Machine-learning estimates, not calculations

Within ML-estimated r2SCAN+rVV10, a film of Pm-3m MgAg (100) on I41/amd Mo2N (001) is found to have a work of separation per unit area of 2.2 J/m².
P63/mmc Zr(0001) on Pm-3m LaPb3(100) was studied in ML-estimated r2SCAN+rVV10, where its work of separation per unit area equals 2.3 J/m².
Within ML-estimated r2SCAN+rVV10, Pt (111) on a NbC (001) substrate (remark: this method has passed no lab check, and failed one on pairs that react) is found to have an interface separation energy of 3.2 J/m².
P63/mmc Cr2AlC(0001) on P6222 TaGe2(0001) was studied in ML-estimated r2SCAN+rVV10, where its work of separation per unit area equals 5.2 J/m².
Within ML-estimated r2SCAN+rVV10, a film of Fm-3m CaS (100) on I-42d MgGeAs2 (100) is found to have a work of separation per unit area of 0.7 J/m².
a film of Pnnm InS (100) on P-3m1 CaCd2Sb2 (0001) was studied in ML-estimated r2SCAN+rVV10, where its work of separation per unit area equals 0.4 J/m².
Within ML-estimated r2SCAN+rVV10, P-3m1 MgBe2N2(0001) on Immm K2PtS2(011) is found to have a work of separation per unit area of 0.4 J/m².
Within ML-estimated r2SCAN+rVV10, a film of P3221 SiO2 (10-10) on Pmc21 AlInN2 (010) [wurtzite (10-10)] is found to have a work of separation per unit area of 3.2 J/m².
Within ML-estimated r2SCAN+rVV10, Zn (0001) on a BaO (001) substrate (remark: this method failed a lab check: a work of adhesion's change between two substrates) is found to have an interface separation energy of 0.8 J/m².
Within ML-estimated r2SCAN+rVV10, a film of I-43m Pd16S7 (110) on R-3m KSmS2 (10-14) (remark: this method failed a lab check: work of separation) is found to have a work of separation per unit area of 1.2 J/m².
a film of Fm-3m ZrB12 (110) on P63/mmc LiO (11-20) was studied in ML-estimated r2SCAN+rVV10 (remark: this method failed a lab check: work of separation), where its work of separation per unit area equals 4.3 J/m².
Within ML-estimated r2SCAN+rVV10, a film of P-6m2 InSe (0001) on Fm-3m MgO (100) is found to have a work of separation per unit area of 0.3 J/m².
Within ML-estimated r2SCAN+rVV10, a film of I4/mmm Bi2O2Se (103) on Pm-3m RbAu (110) is found to have a work of separation per unit area of 0.6 J/m².
Within ML-estimated r2SCAN+rVV10, Pm-3m VRh3(100) on R-3m NaN3(11-20) (remark: this method failed a lab check: work of separation) is found to have a work of separation per unit area of 1.2 J/m².
Within ML-estimated r2SCAN+rVV10, La (111) on a rutile-structured TiO2 (100) substrate (remark: this method failed a lab check: a work of adhesion's change between two substrates) is found to have an interface separation energy of 2.1 J/m².
Ir (111) on a β-silicon nitride-structured Si3N4 (0001) substrate was studied in ML-estimated r2SCAN+rVV10 (remark: this method failed its lab check), where its interface separation energy equals 2.9 J/m².
a film of Fm-3m HfN (100) on R3m Ga3PO7 (11-20) was studied in ML-estimated r2SCAN+rVV10 (remark: this method failed a lab check: work of separation), where its work of separation per unit area equals 3.3 J/m².
P21/c MoO2(10-1) on Pm-3m BaMoO3(111) was studied in ML-estimated r2SCAN+rVV10, where its work of separation per unit area equals 3.2 J/m².
a film of I4/mmm Pt2Si (112) on P3121 GaPO4 (10-12) was studied in ML-estimated r2SCAN+rVV10 (remark: this method failed a lab check: work of separation), where its work of separation per unit area equals 1.3 J/m².
Within ML-estimated r2SCAN+rVV10, Pb (001) on a Si-terminated CoSi (111) substrate (remark: this method has passed no lab check, and failed one on pairs that react) is found to have an interface separation energy of 1.9 J/m².
Within ML-estimated r2SCAN+rVV10, a film of P63/mmc YSF (10-10) on Fm-3m LiBr (110) is found to have a work of separation per unit area of 0.4 J/m².
Within ML-estimated r2SCAN+rVV10, P63/mmc Ta2GaC(0001) on Pa-3 PdAs2(111) is found to have a work of separation per unit area of 3.9 J/m².
Within ML-estimated r2SCAN+rVV10, P63/mmc Dy(10-11) on P63/mmc Re(0001) is found to have a work of separation per unit area of 3.8 J/m².
P63/mcm Zr5Si3(10-10) on Fm-3m Ir2P(110) was studied in ML-estimated r2SCAN+rVV10, where its work of separation per unit area equals 4.6 J/m².